Estimates for ideal, clean interfaces

1. Bi(01-12) (R-3m) on top of Te2SO7(010) (Pmn2_1): surrogate r2SCAN+rVV10 (remark: this method failed a lab check: work of separation) separation work 0.1 J/m2